Values estimated by a neural network for possibly hypothetical materials:

Crystal, Space group, Theory, Average electron effective mass [mₑ]
KNa2TlSn2F12, C2/m, ML-r2SCAN, 1.31
Ba6Sr9Be2Zn3O20, P21/c, ML-r2SCAN, 0.63
SrCaZr2Ge2O10, P21, ML-r2SCAN, 0.61
SrMnWO6, P21/m, ML-r2SCAN+U, 3.6